Formula; Functional; Electron barrier height [eV]
AgMg(110) on a ZrSiO4(101) substrate; ML-r²SCAN+rVV10 with HSE06 band edges; 1.9
Cu3Au(111) on HfO2(110) (polar orthorhombic hafnia structure); ML-r²SCAN+rVV10 with HSE06 band edges; 2.9
RuAl(110) on PbF2(111) (fluorite structure); ML-r²SCAN+rVV10 with HSE06 band edges; 2.3
In(101) on a BaO(001) substrate; ML-r²SCAN+rVV10 with HSE06 band edges; 0.9
CuAu(101) on a MgWO4(010) substrate; ML-r²SCAN+rVV10 with HSE06 band edges; 1.2
Zn(0001) on a TiO2-terminated SrTiO3(001) substrate; ML-r²SCAN+rVV10 with HSE06 band edges; 0.2
Ag(001) on NaTaO3(120) (orthorhombic perovskite structure); ML-r²SCAN+rVV10 with HSE06 band edges; 0.0
Re(0001) on a Li2CO3(001) substrate; ML-r²SCAN+rVV10 with HSE06 band edges; 3.9
Sn(100) on a SrO(001) substrate; ML-r²SCAN+rVV10 with HSE06 band edges; 2.0
Bi(0001) on a CaO(001) substrate; ML-r²SCAN+rVV10 with HSE06 band edges; 3.6
In(101) on MgCO3(10−14) (calcite structure); ML-r²SCAN+rVV10 with HSE06 band edges; 2.3
Cu(111) on a MgO(110) substrate; ML-r²SCAN+rVV10 with HSE06 band edges; 3.1
Bi(0001) on a Hf-terminated SrHfO3(010) substrate; ML-r²SCAN+rVV10 with HSE06 band edges; 3.1
Ni(111) on a BaF2(110) substrate; ML-r²SCAN+rVV10 with HSE06 band edges; 3.7
Au(001) on SnO2(100) (rutile structure); ML-r²SCAN+rVV10 with HSE06 band edges; -0.4
Rh(001) on a Ta2O5(110) substrate; ML-r²SCAN+rVV10 with HSE06 band edges; 2.0
Ta(110) on a 4H-type SiC(11−20) substrate; ML-r²SCAN+rVV10 with HSE06 band edges; 1.3
Ir(111) on a NaF(110) substrate; ML-r²SCAN+rVV10 with HSE06 band edges; 4.3
Cu(111) on a Sr-terminated SrHfO3(101) substrate; ML-r²SCAN+rVV10 with HSE06 band edges; 2.6
CoAl(110) on GaN(11−20) (wurtzite structure); ML-r²SCAN+rVV10 with HSE06 band edges; 1.2
Na(110) on a BaF2(110) substrate; ML-r²SCAN+rVV10 with HSE06 band edges; 1.8
RuAl(110) on a MgWO4(−111) substrate; ML-r²SCAN+rVV10 with HSE06 band edges; 0.9
Al3Sc(111) on a MgCO3(10−14) substrate; ML-r²SCAN+rVV10 with HSE06 band edges; 2.2
Pb(001) on SiO2(100) (rutile structure); ML-r²SCAN+rVV10 with HSE06 band edges; 1.7